Approximate values: calculated results with some random noise added.

Approximate HSE energy on the substitutional site in the interior of Si relative to the main interface site for Mg in place of Si at the interface of GaP on Si(001) (1.69×10¹⁴ per cm²): 1.58 eV.
The approximate HSE06 with spin–orbit coupling data give the barrier height for electrons going from the first layer to the second layer for In$_{x}$Al$_{1-x}$P (x = 0.5)/GaAs$_{1-x}$P$_{x}$ (x = 0.0625), coherently strained to (001)-oriented GaAs as -0.01 eV.
The approximate HSE interfacial segregation energy relative to bulk InP for Cu as an interstitial at the interface of In0.5Al0.5As on InP(001) (1.43×10¹⁴ per cm²) is -0.01 eV.
For the Sn$_\text{In}$–Be$_\text{Ga}$ pair in CuAu-I ordered In$_{0.5}$Ga$_{0.5}$As (P$\bar{4}$m2, tetragonal, modeled as an ordered alloy) (remark: Be_Ga–Sn_In(0) can rearrange into a lower defect), the association energy (positive if bound) for E$_{F}$ = E$_{v}$ + E$_{g}$/2 expected from approximate HSE is 0.46 eV.
The entry for the Ag host with C solute at T = 750 K records the approximate r²SCAN segregation energy at the most favourable site as -0.39 eV.
Estimated (3+/5+) transition level above the valence band for the N$_\text{i}$–Ti$_\text{Hf}$ pair in monoclinic HfO$_{2}$ (remark: Ti_Hf–N_i(+5) may not be converged; Ti_Hf–N_i can rearrange into a lower defect) (approximate HSE): -0.38 eV.
Approximate r²SCAN predicts the energy to move the impurity from the main interface site to a lattice site in the fourth germanium atomic layer for the GaAs/Ge(110) heterojunction with Mg replacing an interfacial Ge atom (at a coverage of 1.46 × 10¹⁴ atoms cm⁻²) to be about 0.4 eV.
Density functional theory with approximate HSE puts the association energy (positive if bound) for neutral defects for the Vac$_\text{Zr}$–Ta$_\text{Hf}$ pair in ordered Hf$_{0.5}$Zr$_{0.5}$O$_{2}$ (Pc, monoclinic, modeled as an ordered alloy) (remark: the host may rearrange around Ta_Hf–v_Zr(0); Ta_Hf–v_Zr can rearrange into a lower defect; v_Zr(0) can rearrange into a lower defect; the host may rearrange around v_Zr(0); v_Zr can rearrange into a lower defect) at 3.9 eV.
When the H$_\text{i}$–Al$_\text{Hf}$ pair in o-HfO$_{2}$ (Pca2$_{1}$, orthorhombic) is treated with approximate HSE, the association energy (positive if bound) for Al$_\text{Hf}^{1-}$ + H$_\text{i}^{1+}$ -> (Al$_\text{Hf}$–H$_\text{i}$)$^{0}$ is about 0.85 eV.
For the tetragonal BaTe$_{2}$(112)/orthorhombic MgGeN$_{2}$(100) heterojunction, approximate r2SCAN+rVV10 with HSE06 band edges gives the barrier height for electrons going from the substrate to the film as -1.49 eV.
For a system consisting of interstitial W (W$_\text{i}$) diffusion in AsGa (F$\bar{4}$3m, cubic, zinc-blende, q = 0) (remark: At the highest saddle the closed shell isn't the lowest electronic state; If the spin changes on the way, to 2 unpaired electrons, the barrier in r2SCAN in the smaller cell could be as low as 1.54 eV), the approximate r²SCAN 3D migration energy barrier E$_{m}$ is 1.8 eV.
